# ML estimates for possibly hypothetical materials

With ML-r2SCAN+rVV10 with HSE06 band edges, we obtain for the ZrC (100)/PdSe<sub>2</sub> monolayer contact (remark: this method failed a lab check) an electron Schottky barrier of 0.86 eV. Calculations on Cd<sub>2</sub>NbRbTe<sub>2</sub>Se<sub>3</sub> in #1 with ML-r2SCAN+rVV10 yield an effective mass of electrons of 1.24 m_0. With ML-r2SCAN, we obtain for Ga2AlP3 in I-4m2 a predicted VBM–CBM gap of 1.81 eV. With ML-HSE06, we obtain for Ta<sub>3</sub>Ni<sub>2</sub>As<sub>3</sub>O<sub>16</sub> in #4 a predicted VBM–CBM gap of 4.19 eV. With ML-HSE06, we obtain for TiCsIO<sub>6</sub> in #149 a high-frequency dielectric constant ε<sub>∞</sub> of 3.11. With ML-r2SCAN+rVV10, we obtain for AlLiPo<sub>2</sub> in #10 a m<sub>h</sub>* of 0.50 m_0. With ML-r2SCAN, we obtain for Bi<sub>2</sub>SrGe<sub>2</sub> in #139 a B<sub>0</sub> of 43.3 GPa. Calculations on TaSn2 on GaN(0001) with ML-r2SCAN with HSE06 band edges (remark: this method failed a lab check) yield an electron Schottky barrier of 0.49 eV. Calculations on the (1 1 0) surface plane of Ga<sub>2</sub>ZnSe<sub>2</sub>S<sub>2</sub> in #102 with ML-r2SCAN+rVV10 yield an E<sub>surf</sub> of 0.65 J/m2. Calculations on AlP0.875Sb0.125/In0.5Al0.5P on In0.6875Ga0.3125P(001) with ML-HSE06 with spin–orbit coupling (remark: this method failed a lab check) yield a VBO (AlP<sub>0.875</sub>Sb<sub>0.125</sub> relative to In<sub>0.5</sub>Al<sub>0.5</sub>P) of 0.26 eV. With ML-r2SCAN, we obtain for F in Co at 800 K a GB segregation free energy of -1.25 eV. With ML-r2SCAN, we obtain for ZnCdMoPd9 in P4/mmm a predicted VBM–CBM gap of 0.00 eV. Calculations on W<sub>67</sub>Zr<sub>26</sub>N<sub>7</sub> glass with ML-r2SCAN (remark: a learned potential made the glass) yield a mass density (ρ) of 14.25 g/cm^3. With ML-r2SCAN, we obtain for the NiAl/AlGaAs<sub>2</sub> (110) interface an energy per unit interface area of 1.34 J/m2. Calculations on the (10-10) surface of Hf3Ti3C in P63mc with ML-r2SCAN yield an E<sub>surf</sub> of 2.01 J/m2. Calculations on interstitial Ta in Na9Li6Ta5O20 in P-1 (in the growth that favours it most) with ML-r2SCAN with HSE06 band edges (remark: further charges may be stable) yield a defect formation enthalpy with the Fermi energy at midgap of -0.17 eV.